Calculated results with some random noise added

* monoclinic hafnium dioxide, calcium-magnesium pair (Ca_Hf–Mg_Hf): approximate DFT-HSE06 (remark: the host may rearrange around Ca_Hf–Mg_Hf(-2); Ca_Hf–Mg_Hf(-4) may not be converged) transition level above valence band (-2/-4) 2.32 eV